Calculated results with some random noise added

{"formula": "alpha-Al2O3", "case": "V_{Al}", "xc": "approximate DFT-HSE06", "remark": "v_Al(+3) can rearrange into a lower defect; the host may rearrange around v_Al(+3); v_Al(+2) can rearrange into a lower defect; the host may rearrange around v_Al(+2); v_Al can rearrange into a lower defect", "(2+/3+) defect level above the top of the valence band [eV]": 0.08}
{"formula": "wurtzite AlN", "sg": "P63mc", "case": "Be on Al's site next to Ca on Al's site", "xc": "approximate DFT-HSE06", "(2-/1-) defect level above the top of the valence band [eV]": 2.05}
{"formula": "monoclinic Ga2O3", "case": "(Fe_{Ga}–Zn_{Ga}) defect complex", "xc": "approximate DFT-HSE06", "(1+/2+) defect level above the top of the valence band [eV]": 0.64}
{"formula": "HfZrO4", "sg": "Pc", "case": "interstitial O next to interstitial O, an ordered alloy", "xc": "approximate DFT-HSE06", "(0/2+) defect level above the top of the valence band [eV]": 0.92}
{"formula": "monoclinic ZrO2", "case": "(H_{i}–O_{i}) defect complex", "xc": "approximate DFT-HSE06", "(1+/2+) defect level above the top of the valence band [eV]": -0.03}
{"formula": "4H-SiC", "sg": "P63mc", "case": "vanadium (V, which isn't a vacancy) on Si's site next to a vacancy of C", "xc": "approximate DFT-HSE06", "(2-/1-) defect level above the top of the valence band [eV]": 2.44}
{"formula": "m-HfO2", "case": "(Ti_{Hf}–V_{O}) defect complex", "xc": "approximate DFT-HSE06", "(2-/1-) defect level above the top of the valence band [eV]": 4.63}
{"formula": "diamond-cubic Ge", "case": "(In_{Ge}–S_{Ge}) defect complex", "xc": "approximate DFT-HSE06", "(0/1+) defect level above the top of the valence band [eV]": 1}
{"formula": "α-quartz SiO2", "sg": "No. 154", "case": "(Ga_{Si}–Sn_{Si}) defect complex", "xc": "approximate DFT-HSE06", "remark": "the host may rearrange around Ga_Si–Sn_Si(+1)", "(0/1+) defect level above the top of the valence band [eV]": 0.37}
{"formula": "monoclinic ZnGaInO4", "sg": "No. 10", "case": "(N_{O}–Zn_{Ga}) defect complex, long-range-ordered alloy", "xc": "approximate DFT-HSE06", "(2-/1-) defect level above the top of the valence band [eV]": 2.12}